# ML estimates (not first-principles results)

PmScSiO5 [P-4m2] / ML-DFT-r2SCAN / effective electron mass in the c direction: 1.27 mₑ
Ba4Bi2B12S21O6 [C2/c] / ML-DFT-r2SCAN / effective electron mass in the c direction: 2.00 mₑ
KCsPH [P3m1] / ML-r2SCAN+rVV10 / effective electron mass in the c direction: 0.40 mₑ
C12H20N4O12P4 [P-1] / ML-r2SCAN+U+rVV10 / effective electron mass in the c direction: 4.3 mₑ
Bi3Th4BS8N4 [P21] / ML-r2SCAN+rVV10 / effective electron mass in the c direction: 1.29 mₑ
NiP2O6 [C2/c] / ML-r2SCAN+U / effective electron mass in the c direction: 13.0 mₑ
Pr2Si2S7 [P-1] / ML-DFT-r2SCAN / effective electron mass in the c direction: 1.44 mₑ
Fr2NbBr2Cl4 [I4/mmm] / ML-r2SCAN+rVV10 / effective electron mass in the c direction: 2.41 mₑ
Ca2Ta2VO8 [C2/c] / ML-r2SCAN+U / effective electron mass in the c direction: 4.5 mₑ
Si2TiO4 [Pccn] / ML-DFT-r2SCAN / effective electron mass in the c direction: 2.60 mₑ
Ga2SbAsSe2 [Pbam] / ML-DFT-r2SCAN / effective electron mass in the c direction: 0.236 mₑ
NaHfCo2O8 [I-4] / ML-DFT-r2SCAN / effective electron mass in the c direction: 15.0 mₑ
Na2K4Sb2AsP3 [P3] / ML-r2SCAN+rVV10 / effective electron mass in the c direction: 0.79 mₑ
Co14LuK11O27 [P1] / ML-r2SCAN+U / effective electron mass in the c direction: 9.3 mₑ
AlCu2YSr2O7 [Ima2] / ML-DFT-r2SCAN / effective electron mass in the c direction: 0.68 mₑ
Ga2BeTi9Sr2O24 [Cc] / ML-DFT-r2SCAN / effective electron mass in the c direction: 3.4 mₑ
CaSb2S2F4 [I-4m2] / ML-DFT-r2SCAN / effective electron mass in the c direction: 2.43 mₑ
Cu3SmSr2O6 [Pnma] / ML-DFT-r2SCAN / effective electron mass in the c direction: 6.3 mₑ
CuK2I4 [I4/mmm] / ML-r2SCAN+rVV10 / effective electron mass in the c direction: 5.3 mₑ
Nb3Sc3La3As3O25 [P21] / ML-DFT-r2SCAN / effective electron mass in the c direction: 4.2 mₑ
Cd4CrBeKSe6S [P21/m] / ML-r2SCAN+rVV10 / effective electron mass in the c direction: 3.4 mₑ
Y2BrClO2 [Pmna] / ML-DFT-r2SCAN / effective electron mass in the c direction: 1.45 mₑ
Pr4Cd3Ir6Ru4O26 [P21/c] / ML-DFT-r2SCAN / effective electron mass in the c direction: 7.3 mₑ
Sc6Rb3O10Br [Cmmm] / ML-DFT-r2SCAN / effective electron mass in the c direction: 1.68 mₑ